These calculated values have been blurred a little, so none is exact.

With the approximate r2SCAN (VASP, unrelaxed) functional, the shift of the electron barrier for the P-doped a-Ti<sub>0.33</sub>Si<sub>0.67</sub>/Si contact (sample 1, dopant on Si site 1 in plane 4, with 4 Si neighbors) works out to -0.7 eV.
Checked the approximate HSE06 (VASP, unrelaxed) shift of the electron barrier for sample 2 of Si<sub>0.5</sub>Ge<sub>0.5</sub> contacted by amorphous Ti<sub>0.33</sub>(Si,Ge)0.67 with the Si atom at site 1 of plane 1 (adjacent to 2 Ge and 2 Si) replaced by Sn and got 0.1 eV.
Evaluating the shift of the electron barrier for the As dopant occupying Si site 1 in plane 2 of an amorphous Ti<sub>0.50</sub>Si<sub>0.50</sub> contact to Si (1 Ti and 4 Si nearest neighbors, sample 11) with approximate HSE06 with spin–orbit coupling gives -0.14 eV.
If approximate r2SCAN (VASP, relaxed) is used for wide sample 9 of the contact of amorphous Ti<sub>0.50</sub>Si<sub>0.50</sub> on silicon with Si replaced by S at plane 4, site 8 (4 Si neighbours), the resulting shift of the electron barrier is about -0.6 eV.
The short answer is that the approximate r2SCAN (VASP, relaxed) shift of the electron barrier for the In-doped a-Ti<sub>0.50</sub>Si<sub>0.50</sub>/Si contact (sample 17, dopant on Si site 1 in plane 2, with 4 Si neighbors) is about 0.08 eV.
Checked the approximate r2SCAN (VASP, relaxed) shift of the electron barrier for Sb for Si in plane 4 (site 1, with 4 Si as neighbours) at a contact of amorphous Ti0.50Si0.50 on Si, sample 17 and got about -0.6 eV.
Within the approximate HSE06 with spin–orbit coupling approximation, the shift of the electron barrier for a-Co<sub>0.50</sub>Si<sub>0.50</sub>/Si contact sample 1 with interstitial B in the film (site 1, neighbors: 1 Co, 3 Si) takes the value about -0.01 eV.
The shift of the electron barrier for S_Ge at the a-Ti<sub>0.50</sub>(Si,Ge)0.50/Si<sub>0.5</sub>Ge<sub>0.5</sub> contact (plane 3, site 8, 3 Ge + 1 Si neighbours, wide sample 1), according to approximate r2SCAN (VASP, relaxed), is about -0.43 eV.
The approximate r2SCAN (VASP, relaxed) result for the shift of the electron barrier of the As-doped a-Ti<sub>0.50</sub>Si<sub>0.50</sub>/Si contact (sample 15, dopant on Si site 1 in plane 2, with 4 Si neighbors) is -0.36 eV.
The shift of the electron barrier that approximate r2SCAN (VASP, unrelaxed, cells: 4, k points: 2) assigns to a-Ti<sub>0.50</sub>(Si,Ge)0.50/Si<sub>0.5</sub>Ge<sub>0.5</sub> contact sample #3 with Si-site P (plane 1, site #1, neighbors 1 × Ti, 1 × Ge, 2 × Si) is about -0.19 eV.
